# Estimates from a network trained on simulations for possibly hypothetical materials

an AlSb (110)/ScVO4 (100) heterostructure was studied in ML-r²SCAN+rVV10 with HSE06 band edges, where its hole barrier from AlSb into ScVO4 equals 3.63 eV.

the Au (100)/HfS3 (001) interface was studied in ML-r²SCAN+rVV10 with HSE06 band edges (remark: this method failed a lab check), where its Schottky barrier to the conduction band equals 0.22 eV.

FeTi2TaO8 (space group Cmmm) was studied in ML-r²SCAN+U+rVV10 and HSE06, where its ε(0) equals 100.

the Al0.75Ga0.25As0.9375P0.0625–AlAsP (18.75% P) heterointerface, (001) orientation, at the in-plane lattice constant of GaAs was studied in ML-HSE06 + SOC (remark: this method failed a lab check), where its hole barrier from Al0.75Ga0.25As0.9375P0.0625 into AlAs0.8125P0.1875 equals 0.20 eV.

Sc8CSe4S3 (space group R-3m) was studied in ML-r²SCAN, where its plasma energy ħω_p equals 2.91 eV.

In0.4375Al0.5625As0.5P0.5/AlAs0.875Sb0.125 on GaAs(001) was studied in ML-HSE06 + SOC (remark: this method failed a lab check), where its hole barrier from In0.4375Al0.5625As0.5P0.5 into AlAs0.875Sb0.125 equals -0.20 eV.

Within ML-r²SCAN, GaF3 (gallium(III) fluoride) (space group Cmcm) is found to have a hole effective mass m_p* of 6.3 m₀.

Within ML-r²SCAN, glassy Mg0.53Y0.3Si0.17O1.32 (remark: a learned potential made the glass) is found to have a static dielectric constant of 12.1.

Within ML-r²SCAN, the (010) surface of YAlGa (space group Cmcm) is found to have a ΔE_NH3* (r2SCAN) of -0.90 eV.

the MoP2 (111)/hexagonal MoS2 (0001) interface was studied in ML-r²SCAN+rVV10 with HSE06 band edges (remark: this method failed a lab check), where its Schottky barrier to the conduction band equals 0.54 eV.

Within ML-HSE06 + SOC, the InGaAs (6.25% In)–In0.4375Al0.125Ga0.4375P heterointerface, (001) orientation, at the in-plane lattice constant of In0.3125Ga0.6875As (remark: this method failed a lab check) is found to have an electron barrier from In0.0625Ga0.9375As into In0.4375Al0.125Ga0.4375P of 0.44 eV.

Within ML-r²SCAN with hybrid band edges, a Hf0.9Ba0.1O1.9/GaN gate stack (remark: a learned potential made the glass; this method failed a lab check) is found to have a conduction band offset (CBO, Hf0.9Ba0.1O1.9 relative to GaN) of 1.98 eV.